Values estimated by a neural network for possibly hypothetical materials:

With ML-DFT-r2SCAN, we obtain for CuMg2InS4 in P2/c a TD of 378 K.